Estimates, from a fitted model

For each compound: ML-estimated bandgap [electron-volts]; ML-estimated coefficient of thermal conductivity [W/(m K)]; ML-estimated bulk modulus B [GPa]; ML-estimated formation enthalpy [eV/atom]; ML-estimated highest optical mode frequency [cm⁻¹]
Ag0.02Cu0.08HfSe2 | 1.1 2.36 45.1 -1.39 229
Fm-3m Cl4I2Rb2Zr | 2.9 0.61 13.1 -1.95 307
EuCs<sub>2</sub>GeS<sub>4</sub> | 2.4 0.94 23.7 -1.50 390
YbMnS2Cl | 2.1 1.89 42.1 -1.79 345
Cu<sub>2.97</sub>Ag<sub>0.03</sub>SbS<sub>4</sub> | 0.9 2.85 71 -0.30 338
Sr<sub>2</sub>H<sub>3</sub>N<sub>0.95</sub>Br<sub>0.05</sub>O<sub>6</sub> | 3.9 1.51 46.7 -1.67 2852
BaAgSF | 2.8 1.30 56 -2.24 286
Sr2CuSO6 | 2.8 2.44 85 -2.34 1127
Ba2FeSi2S6N | 2.2 1.30 49.1 -1.44 805
Bi<sub>3</sub>TbTe<sub>6</sub> | 0.23 0.97 38.4 -0.50 147
Rb<sub>3</sub>ZnO<sub>2</sub> | 2.3 1.14 29.1 -1.32 460
ScAsTe | 0.44 2.56 73 -1.11 262
Ba<sub>3</sub>V<sub>2</sub>Se<sub>3.29</sub>S<sub>0.71</sub>O<sub>16</sub> | 2.6 1.26 44.4 -2.13 1060
BiPO<sub>3</sub> | 3.3 2.00 46.2 -1.91 1079
KLaTe<sub>4</sub>Ge | 1.3 0.71 17.9 -0.98 233
Ca<sub>0.15</sub>Mg<sub>0.85</sub>SiAs<sub>2</sub> | 1.8 6.6 64 -0.43 422
HfHg3Se2F6 | 3.2 0.73 43.0 -2.05 503
NaTbO2 | 5.6 4.65 95 -3.08 484
Ge0.11Te0.2Pb0.8Se0.89 | 0.46 0.452 35.4 -0.42 153
cesium zinc indium sulfide CsZn4In5S12 | 2.8 1.61 45.2 -0.90 391
Pnma Sb2S0.6Se2.4 | 1.2 0.90 29.6 -0.26 271
V<sub>0.02</sub>As<sub>0.98</sub>H<sub>7</sub>C<sub>2</sub>O<sub>2</sub> | 3.8 1.82 12.1 -0.45 3216
C2/m CsKI3 | 3.1 0.53 9.3 -1.48 129
AgYbBaSe3 | 1.7 0.86 47.1 -1.66 183
Pa-3 Ru<sub>0.94</sub>Ir<sub>0.06</sub>Se<sub>2</sub> | 0.8 8.6 156 -0.56 295
KSmTe<sub>3</sub>Zn | 1.7 0.93 22.5 -1.22 185
Ba2NdAgGe2 | 0.28 0.81 42.7 -0.69 199
Sr<sub>5</sub>(AuO<sub>3</sub>)<sub>3</sub>Cl | 2.0 1.80 87 -1.99 628
ZnLa<sub>2</sub>S<sub>4</sub> | 2.7 1.38 64 -2.04 352
Hg<sub>2</sub>AgGaO<sub>4</sub> | 1.8 2.02 86 -0.91 699
CsCd(BrO<sub>2</sub>)<sub>3</sub> | 3.5 0.89 23.1 -0.59 752
Ti1.71V0.29O3 | 0.20 4.44 205 -3.11 683